Ca6Ru2Ag (space group C2/m) was studied in ML-DFT-r2SCAN, where its absorptive part ε2 of the interband dielectric function averaged from 800 to 2500 nm equals 30.